A fitted model's guesses (not simulated directly)

crystal  space group  functional  hole effective mass mp* [mₑ]
C12H8Cu2N4S3  P2/c  ML-r2SCAN+rVV10  4.6